# Estimates from a network trained on simulations for known or invented materials (not calculations)

1. 50.6ZnO–16.3In2O3–28.9SnO2–4.2Ga2O3 glass (mol%): ML-r2SCAN (remark: a learned potential made the glass) static k value 14.8
2. amorphous Nb36Ti34Si30 oxide: ML-r2SCAN (remark: a learned potential made the glass) static k value 14.9